Machine-learning estimates, not calculations

Calculations on a Ba2ZnN2(101)/BaH2(001) stack with ML-estimated r²SCAN+rVV10 yield a separation work of 1.22 J m-2.

With ML-estimated r²SCAN+rVV10, we obtain for the Cd(0001)/W-terminated W2B(001) interface (remark: this method has passed no lab check, and failed one on pairs that react) an ideal work of separation (W_sep) of 2.62 J m-2.

With ML-estimated r²SCAN+rVV10, we obtain for a La3TaO7(110)/RbLuO2(10-14) stack a separation work of 1.03 J m-2.

With ML-estimated r²SCAN+rVV10, we obtain for a TaMoN(001)/RuGe(100) stack (remark: this method failed a lab check: work of separation) a separation work of 2.06 J m-2.

Calculations on an Ag(110)/BaWO4(112) stack with ML-estimated r²SCAN+rVV10 (remark: this method failed a lab check: work of separation) yield a separation work of 0.59 J m-2.

With ML-estimated r²SCAN+rVV10, we obtain for a Nb2C(100)/RbLuS2(10-11) stack (remark: this method failed a lab check: work of separation) a separation work of 1.34 J m-2.

Calculations on the Pt(001)/B-terminated ScB2(0001) interface with ML-estimated r²SCAN+rVV10 (remark: this method has passed no lab check, and failed one on pairs that react) yield an ideal work of separation (W_sep) of 5.12 J m-2.

With ML-estimated r²SCAN+rVV10, we obtain for Cmcm Pd3S(001) on R-3c LaAlO3(11-20) (remark: this method failed a lab check: work of separation) a separation work of 1.54 J m-2.

With ML-estimated r²SCAN+rVV10, we obtain for a HfSi(001)/Ir3Si(101) stack a separation work of 3.95 J m-2.

Calculations on P21/c Pt5Se4(001) on Pnnm In4Te3(010) with ML-estimated r²SCAN+rVV10 (remark: this method failed a lab check: work of separation) yield a separation work of 0.55 J m-2.

With ML-estimated r²SCAN+rVV10, we obtain for a PtSe2(0001)/TaO2(110) stack a separation work of 0.45 J m-2.

Calculations on a LiI(110)/Cs2ZrCl6(110) stack with ML-estimated r²SCAN+rVV10 yield a separation work of 0.21 J m-2.

With ML-estimated r²SCAN+rVV10, we obtain for an AuSn(0001)/CuCl(110) stack (remark: this method failed a lab check: work of separation) a separation work of 0.87 J m-2.

Calculations on a Ni3C(10-14)/Rh(100) stack with ML-estimated r²SCAN+rVV10 yield a separation work of 4.37 J m-2.

With ML-estimated r²SCAN+rVV10, we obtain for Fm-3m PaN(111) on Pm-3m BaSnO3(100) (remark: this method failed a lab check: work of separation) a separation work of 5.14 J m-2.

Calculations on an Ag(100)/Co2B(110) stack with ML-estimated r²SCAN+rVV10 yield a separation work of 2.86 J m-2.

Calculations on a ferroelectric orthorhombic ZrO2(100)/TcP3(100) stack with ML-estimated r²SCAN+rVV10 yield a separation work of 1.13 J m-2.

With ML-estimated r²SCAN+rVV10, we obtain for a PrH2(111)/RhTe(10-10) stack a separation work of 1.49 J m-2.

Calculations on P-3m1 Sm2O2S(0001) on R-3m Tl2O(0001) with ML-estimated r²SCAN+rVV10 yield a separation work of 0.43 J m-2.

Calculations on P63/mmc Lu(0001) on P213 FeSi(100) with ML-estimated r²SCAN+rVV10 (remark: this method failed a lab check: work of separation) yield a separation work of 4.17 J m-2.

With ML-estimated r²SCAN+rVV10, we obtain for a RbO(011)/SrAgP(10-10) stack a separation work of 0.44 J m-2.

Calculations on an Y5Ge3(0001)/TiAl(101) stack with ML-estimated r²SCAN+rVV10 yield a separation work of 2.3 J m-2.

Calculations on the Cu(111)/LaGaO3(010) interface with ML-estimated r²SCAN+rVV10 (remark: this method failed a lab check: a work of adhesion's change between two substrates) yield an ideal work of separation (W_sep) of 1.96 J m-2.

Calculations on a ZrB12(110)/IrSb3(110) stack with ML-estimated r²SCAN+rVV10 (remark: this method failed a lab check: work of separation) yield a separation work of 2.3 J m-2.